# A fitted model's guesses for materials that may not exist (not first-principles results)

[ML-r²SCAN+rVV10] Pr2O3(0001) (P-3m1) with a Si(110) (Fd-3m) overlayer (remark: this method failed a lab check): work of separation = 1.64 J/m²
[ML-r²SCAN+rVV10] CaZnF4(112) (I41/a) with a TiAlN2(001) (P4/mmm) [rock salt (100)] overlayer (remark: this method failed a lab check): work of separation = 1.73 J/m²
[ML-r²SCAN+rVV10] FeGa3(111) (P42/mnm) with a TiGe2(010) (Fddd) overlayer, coincidence cell 2 (remark: this method failed a lab check): work of separation = 2.22 J/m²
[ML-r²SCAN+rVV10] CuInSe2(101) (I-42d) with a Ni3Sn4(100) (C2/m) overlayer (remark: this method failed a lab check): work of separation = 1.54 J/m²
[ML-r²SCAN+rVV10] BiOBr(001) (P4/nmm) with a Ni3P(110) (I-4) overlayer (remark: this method failed a lab check): work of separation = 0.43 J/m²
[ML-r²SCAN+rVV10] Sm2O2S(01-11) (P-3m1) with a TiAl3(001) (I4/mmm) overlayer (remark: this method failed a lab check): work of separation = 1.36 J/m²
[ML-r²SCAN+rVV10] CdSe(110) (F-43m) with an InGaO3(0001) (P63/mmc) overlayer (remark: this method failed a lab check): work of separation = 0.63 J/m²
[ML-r²SCAN+rVV10] Na4OI2(001) (I4/mmm) with a HfTe5(010) (Cmcm) overlayer (remark: this method failed a lab check): work of separation = 0.19 J/m²
[ML-r²SCAN+rVV10] Fm-3m Co2MnSn(110) on Pna21 MgGeN2(010) (remark: this method failed a lab check): work of separation = 1.93 J/m²
[ML-r²SCAN+rVV10] SrCaGe(001) (Pnma) with a TiAl(110) (P4/mmm) overlayer (remark: this method failed a lab check): work of separation = 1.39 J/m²
[ML-r²SCAN+rVV10] ZnGa2O4(100) (Fd-3m) with a RhTe(10-10) (P63/mmc) overlayer, coincidence cell 2 (remark: this method failed a lab check): work of separation = 0.95 J/m²
[ML-r²SCAN+rVV10] NdHg(100) (Pm-3m) with a MgAl2Se4(0001) (R-3m) overlayer (remark: this method failed a lab check): work of separation = 1.16 J/m²
[ML-r²SCAN+rVV10] Zn2SnO4(100) (Imma) [spinel (110)] with an InN(11-20) (P63mc) overlayer, coincidence cell 2 (remark: this method failed a lab check): work of separation = 1.98 J/m²
[ML-r²SCAN+rVV10] Cr(110) (Im-3m) with a Ba5Sb4(100) (Cmce) overlayer (remark: this method failed a lab check): work of separation = 2.17 J/m²
[ML-r²SCAN+rVV10] Pnma Co2Si(100) on Pmmn Ag3Sn(100) (remark: this method failed a lab check): work of separation = 3.07 J/m²
[ML-r²SCAN+rVV10] CaF2(111) (Fm-3m) with a Li(111) (Im-3m) overlayer, coincidence cell 3 (remark: this method failed a lab check): work of separation = 0.42 J/m²
[ML-r²SCAN+rVV10] CdZnTe2(100) (P-4m2) [zincblende (110)] with a TaIr3(110) (Pm-3m) overlayer (remark: this method failed a lab check): work of separation = 2.48 J/m²
[ML-r²SCAN+rVV10] Ba2ZnN2(001) (I4/mmm) with a MgAl2O4(110) (Fd-3m) overlayer (remark: this method failed a lab check): work of separation = 1.13 J/m²
[ML-r²SCAN+rVV10] Immm RbO(001) on P63/mmc MnBi(10-10) (remark: this method failed a lab check): work of separation = 0.37 J/m²
[ML-r²SCAN+rVV10] F-43m CdS(100) on Fm-3m CoSi2(111) (remark: this method failed a lab check): work of separation = 1.37 J/m²
[ML-r²SCAN+rVV10] Tl2O(0001) (R-3m) with a ZrO2(001) (P42/nmc) overlayer (remark: this method failed a lab check): work of separation = 0.36 J/m²
[ML-r²SCAN+rVV10] Mg3Nb6O11(01-12) (P-3m1) with a Ge(100) (Fd-3m) overlayer (remark: this method failed a lab check): work of separation = 1.62 J/m²
[ML-r²SCAN+rVV10] LiTaO3(11-20) (R3c) with a LiBr(110) (Fm-3m) overlayer (remark: this method failed a lab check): work of separation = 1.06 J/m²
[ML-r²SCAN+rVV10] NiF2(100) (P42/mnm) with a Cs2O(10-14) (R-3m) overlayer (remark: this method failed a lab check): work of separation = 0.70 J/m²